Estimated by a model fitted to DFT

crystal  functional  remark  result
Co(10-11) (P63/mmc) grown on V2AlC(0001) (P63/mmc)  ML-predicted r2SCAN+rVV10  -  separation work 5.2 J m⁻²
R3c BiFeO3(11-20) on Ia-3 Gd2O3(110)  ML-predicted r2SCAN+rVV10  -  separation work 1.8 J m⁻²
TbMg(111) (Pm-3m) grown on SnTe(100) (Fm-3m)  ML-predicted r2SCAN+rVV10  this method failed a lab check: work of separation  separation work 2.2 J m⁻²
Ga(010)/Ni2B(112) (CuAl2 type)  ML-predicted r2SCAN+rVV10  this method has passed no lab check, and failed one on pairs that react  ideal work of separation (W_sep) 3.2 J m⁻²
IrO2(101) (P42/mnm) grown on Ti(10-11) (P63/mmc)  ML-predicted r2SCAN+rVV10  -  separation work 6.9 J m⁻²
TiAlN2(001) (P4/mmm) [rock salt (100)] grown on RbSmS2(0001) (R-3m)  ML-predicted r2SCAN+rVV10  this method failed a lab check: work of separation  separation work 0.2 J m⁻²
Pb(110) (Fm-3m) grown on InTe(100) (Fm-3m)  ML-predicted r2SCAN+rVV10  -  separation work 0.7 J m⁻²
Pt(110) (Fm-3m) grown on Ni3S2(01-12) (R32)  ML-predicted r2SCAN+rVV10  -  separation work 4.1 J m⁻²
Li(100) (Im-3m) grown on GdVO4(110) (I41/amd)  ML-predicted r2SCAN+rVV10  this method failed a lab check: work of separation  separation work 1.5 J m⁻²
P4/mmm FePt(001) on Cmcm NiB(010)  ML-predicted r2SCAN+rVV10  -  separation work 4.2 J m⁻²
Ru4Si3(001) (Pnma) grown on TiN(100) (Fm-3m)  ML-predicted r2SCAN+rVV10  -  separation work 2.2 J m⁻²
YPd3(100) (Pm-3m) grown on MoTe2(001) (P21/m)  ML-predicted r2SCAN+rVV10  -  separation work 1.6 J m⁻²
Ti8C5(0001) (R-3m) grown on BaI2(001) (Pnma)  ML-predicted r2SCAN+rVV10  this method failed a lab check: work of separation  separation work 1.1 J m⁻²
Hf3Ge2(110) (P4/mbm) grown on DyH2(110) (Fm-3m)  ML-predicted r2SCAN+rVV10  -  separation work 2.5 J m⁻²
RbIO3(11-20) (R3m) grown on CrSi2(10-10) (P6222)  ML-predicted r2SCAN+rVV10  -  separation work 2.9 J m⁻²
PrMg(100) (Pm-3m) grown on YMg(110) (Pm-3m)  ML-predicted r2SCAN+rVV10  -  separation work 1.6 J m⁻²